Predictions of a model fitted to DFT for possibly hypothetical materials (not calculations)

* KBe4As3 (P4/mmm), (102) surface: an ML model of the study of adsorption in HSE06 (starting from r2SCAN's structures) energy of hydrogen adsorption with the Heyd–Scuseria–Ernzerhof (HSE06) functional 0.79 eV
* Al3Ru4(0 0 1) (I4/mmm): ML-RPBE DFT (RPBE) adsorption energy for N* -0.34 eV
* Y9Al3O2 (P-3m1): ML-DFT (r2SCAN) average linear thermal expansion coefficient at 300 K 11.3 ×10⁻⁶ K⁻¹
* NiCuAgSe3(1 1 0) (Cc): ML-DFT (r2SCAN) specific surface energy 0.37 J m⁻²
* TiGa2O5 (Pnma): ML-DFT (r2SCAN) low-frequency dielectric constant 24.6
* Ge2SnO4 (P42/mbc), (110) surface: ML-DFT (r2SCAN) VBM depth below vacuum 5.30 eV
* melt-quenched amorphous TeO2-Al2O3 (molar ratio 88.9:11.1): ML-r2SCAN+rVV10 (remark: a learned potential made the glass) Young's modulus 49.2 GPa
* Sr4Sb2O(1 0 3) (I4/mmm): ML-r2SCAN+rVV10 specific surface energy 0.82 J m⁻²
* Ga2In2NbYGd2O11 (P2/m): ML-DFT (r2SCAN) (remark: without LO-TO splitting) highest Γ-point phonon frequency 772 cm^-1
* GaRh4Y2Si3 (P-4m2): ML-r2SCAN, from the Fermi surface mean plasma energy ħω_p 4.19 eV
* TaAgSn (P4/nmm), (112) surface: ML-DFT (r2SCAN) E_vac − EF 4.43 eV
* Ge in Ni at 500 K: ML-DFT (r2SCAN) grain boundary segregation free energy -0.38 eV